A fitted model's guesses for possibly hypothetical materials

When the O vacancy (V_O) in Cs6MgAu2S2O9 (No. 115) is calculated with ML-HSE06 (remark: further charges may be stable), the ε(0/+) − E_v is 0.48 eV. We ran ML-r²SCAN with HSE06 band edges on a Nb dopant on a Zr site (Nb_Zr) in HfZr3O8 (No. 121) (remark: further charges may be stable) and found that its ε(0/+) − E_v is 4.03 eV. When the N vacancy (V_N) in MgCdGe2N4 (No. 82) is calculated with ML-DD-RSH-CAM (remark: further charges may be stable), the ε(0/+) − E_v is 2.86 eV. When an Al dopant on an O site (Al_O) in cuprite (dicopper oxide) is calculated with ML-r²SCAN with HSE06 band edges (remark: further charges may be stable), the ε(0/+) − E_v is 0.83 eV. When an Al dopant on a Zn site (Al_Zn) in Cd2ZnSe3 (No. 44) is calculated with ML-HSE06 (remark: further charges may be stable), the ε(0/+) − E_v is 1.70 eV. When an Y dopant on a Ba site (Y_Ba) in Ba2SeS (No. 166) is calculated with ML-HSE06 (remark: further charges may be stable), the ε(0/+) − E_v is 2.89 eV. When a Fe dopant on a Mg site (Fe_Mg) in MgTe (magnesium telluride) (No. 194) is calculated with ML-r²SCAN+rVV10 with HSE06 band edges (remark: further charges may be stable), the ε(0/+) − E_v is 0.30 eV. When a La dopant on a Cs site (La_Cs) in CsScW2O8 (No. 164) is calculated with ML-r²SCAN with HSE06 band edges (remark: further charges may be stable), the ε(0/+) − E_v is 4.90 eV. We ran ML-HSE06 on an In dopant on a Cd site (In_Cd) in Cd3ZnTe4 (No. 215) (remark: further charges may be stable) and found that its ε(0/+) − E_v is 1.72 eV. We ran ML-r²SCAN with HSE06 band edges on the K vacancy (V_K) in K2PbPuS4 (No. 10) (remark: further charges may be stable) and found that its ε(0/+) − E_v is 0.14 eV. When N on O's site in Ba2MgGe2O7 (P-421m) is calculated with ML-r²SCAN with HSE06 band edges (remark: further charges may be stable), the ε(0/+) − E_v is 0.88 eV. When interstitial W (W_i) in ScWN3 (No. 161) is calculated with ML-HSE06 (remark: further charges may be stable), the ε(0/+) − E_v is 2.48 eV. When O vacancy in Gd3Au5O12 (Ia-3d) is calculated with ML-r²SCAN with HSE06 band edges (remark: further charges may be stable), the ε(0/+) − E_v is 1.26 eV. When H at an interstitial site (H_i) in LuVO4 (lutetium vanadate) (No. 141) is calculated with ML-DD-RSH-CAM (remark: further charges may be stable), the ε(0/+) − E_v is 3.34 eV. We ran ML-HSE06 on a Se dopant on a Sb site (Se_Sb) in half-Heusler YNiSb (remark: further charges may be stable) and found that its ε(0/+) − E_v is 0.37 eV. We ran ML-HSE06 on the Pt vacancy (V_Pt) in ZnBePt2N4 (No. 82) (remark: further charges may be stable) and found that its ε(0/+) − E_v is 0.79 eV. We ran ML-HSE06 on antisite Sb on the Al sublattice (Sb_Al) in InAlSb2 (No. 122) (remark: further charges may be stable) and found that its ε(0/+) − E_v is 0.84 eV. When Na on K's site in K2Te (Fm-3m) is calculated with ML-HSE06 (remark: further charges may be stable), the ε(0/+) − E_v is 0.20 eV. When the O vacancy (V_O) in Zr2RuO6 (No. 14) is calculated with ML-DD-RSH-CAM (remark: further charges may be stable), the ε(0/+) − E_v is 2.12 eV. When a Cl dopant on an O site (Cl_O) in In2TeO6 (indium tellurate) (No. 150) is calculated with ML-HSE06 (remark: further charges may be stable), the ε(0/+) − E_v is 3.10 eV. We ran ML-r²SCAN+rVV10 with HSE06 band edges on a Br dopant on a Te site (Br_Te) in CsCeTeS (No. 71) (remark: further charges may be stable) and found that its ε(0/+) − E_v is 2.03 eV. We ran ML-r²SCAN with HSE06 band edges on S on P's site in ScP4 (Cc) (remark: further charges may be stable) and found that its ε(0/+) − E_v is 1.03 eV. When antisite Ge on the Be sublattice (Ge_Be) in chalcopyrite BeGeAs2 is calculated with ML-r²SCAN with HSE06 band edges (remark: further charges may be stable), the ε(0/+) − E_v is 1.26 eV. When H at an interstitial site (H_i) in Hg3ZnS4 (No. 215) is calculated with ML-DD-RSH-CAM (remark: further charges may be stable), the ε(0/+) − E_v is 1.30 eV. We ran ML-DD-RSH-CAM on a Li dopant on a Ca site (Li_Ca) in Ca3GeH4C4O10 (No. 4) (remark: further charges may be stable) and found that its ε(0/+) − E_v is 1.65 eV. When the O vacancy (V_O) in Th2SnO5 (No. 164) is calculated with ML-DD-RSH-CAM (remark: further charges may be stable), the ε(0/+) − E_v is 2.65 eV. When interstitial Ga in GaAl3O6 (P321) is calculated with ML-HSE06 (remark: further charges may be stable), the ε(0/+) − E_v is 6.35 eV. When interstitial S (S_i) in ZnBeS2 (No. 216) is calculated with ML-DD-RSH-CAM (remark: further charges may be stable), the ε(0/+) − E_v is 0.95 eV. When Mg on Cu's site in Cu3NbSe2S2 (Cmm2) is calculated with ML-HSE06 (remark: further charges may be stable), the ε(0/+) − E_v is 1.61 eV. We ran ML-HSE06 on a Fe dopant on a N site (Fe_N) in BaLa2AlO4N (No. 140) (remark: further charges may be stable) and found that its ε(0/+) − E_v is 1.67 eV. When the Na vacancy (V_Na) in Na3YSi6O15 (No. 12) is calculated with ML-HSE06 (remark: further charges may be stable), the ε(0/+) − E_v is 0.01 eV. We ran ML-HSE06 on a Te dopant on a P site (Te_P) in SrGe2P2 (No. 105) (remark: further charges may be stable) and found that its ε(0/+) − E_v is 1.15 eV.